# Surrogate-model predictions (not first-principles results)

compound & symmetry & case & theory & result \\
\hline
KNaIn2S4 & R-3m & at 300 K & ML-r2SCAN & κ-weighted median phonon relaxation time 5 ps \\
Ba2V2O7 & P-1 & (10-2) surface & ML-r2SCAN & estimated surface gap 3.4 eV \\
Ca2BiPO6 & Cmc21 & - & ML-r2SCAN & max. thickness-mode k² 0.6 % \\
Mg3ZrTi2Pd6Rh3 & P4_2/mcm & - & ML-r2SCAN & minimum unscreened plasma energy over polarizations 3.2 eV \\